ML-DFT-r2SCAN predicts that ScRuSn$_2$ in I4/mmm has a Drude plasma energy ħΩ_p of 4.40 eV.